Machine-learning estimates, not calculations

Compound & Functional & Remark & Work of separation [J/m2] \\
\hline
orthorhombic NiFe$_{2}$O$_{4}$(100) [spinel (110)] on orthorhombic SrSnO$_{3}$(001) & estimated r2SCAN+rVV10 & - & 3.09 \\
Cd(0001) on Si-ended Ti3SiC2(0001) (312 MAX structure) & estimated r2SCAN+rVV10 & this method has passed no lab check, and failed one on pairs that react & 1.45 \\